Estimates, from a fitted model

For each compound: ML-estimated unit-cell parameter a [ångströms]; ML-estimated modulus of compression [GPa]; ML-estimated formation enthalpy [eV per atom]
I4/mcm Fe₃AsN₀.₉₅P₀.₀₅: 4.299 176 -0.21
R-3c TmAu3Sn7: 8.46 75 -0.31
P6₃/mmc EuPPb: 4.551 38.2 -0.9
Pa-3 MnSe0.02S1.98: 6.234 64 -0.72
P4/mmm AlCo₄Ni₃: 2.979 185 -0.21
P3̄1m Na₃CoC₆P₆: 8.50 21.4 0.17
Pm-3m K3In14Ga20: 6.90 43.3 -0.10
I4/m Ba17Y16Zn8Ir4O57: 10.85 124 -3.0
P3̄1c ErGaSO₆: 5.353 134 -2.5
Fm3̄m Yb₆Al₁₆Au₇: 7.01 96 -0.60
P6₃/m Ce₃B₂Br₃O₆: 7.02 70 -3.1
P4/mbm RbAlBr₄: 8.61 10.0 -1.7
F4̄3m SiAg₆PS₈: 8.00 52 -0.36
R3̄m TmNiAl₄B₂: 4.101 124 -0.48
R-3 CdRuCl6: 6.88 16.8 -0.9
I4/mmm LuFe₁.₆₈Ni₀.₃₂Si₂: 3.899 146 -0.64